Machine-learning estimates, not calculations

m-zirconium(IV) oxide, (C_Zr–F_O) defect complex / ML-predicted HSE06 hybrid DFT / pairing energy (C_Zr (q = -4) + F_O (q = +1) ⇌ (C_Zr-F_O) (q = -3), > 0 is attractive): 1.47 eV
monoclinic hafnium(IV) oxide (space group P21/c), (Mn_Hf–Sn_Hf) defect complex / estimated HSE06 hybrid DFT / pairing energy (neutral defects, > 0 is attractive): 0.05 eV
theta-aluminum(III) oxide, (F_O–Nb_Al) defect complex / ML-HSE06 hybrid DFT / pairing energy (F_O (q = +1) + Nb_Al (q = +1) ⇌ (F_O-Nb_Al) (q = +2), > 0 is attractive): -0.51 eV
diamond cubic Si (space group Fd-3m), interstitial Co next to interstitial Fe / surrogate HSE06 hybrid DFT / pairing energy (Co_i (q = +1) + Fe_i (q = 0) ⇌ (Co_i-Fe_i) (q = +1), > 0 is attractive): 0.28 eV
gallium mononitride, (O_N–Be_i) defect complex / ML-predicted HSE06 hybrid DFT / pairing energy (neutral defects, > 0 is attractive): 0.04 eV
4H-carborundum (space group P63mc), (Be_Si–N_Si) defect complex / ML-HSE06 hybrid DFT (remark: shallow levels aren't counted) / ε(1-/2-) − Ev: 2.95 eV
aluminium nitride, (Sc_Al–O_i) defect complex / ML-estimated HSE06 hybrid DFT (remark: shallow levels aren't counted) / ε(1+/0) − Ev: 0.39 eV
carbon (space group Fd-3m), interstitial Lu diffusion, diamond-cubic, q = +1 / estimated r2SCAN meta-GGA / migration barrier: 3.22 eV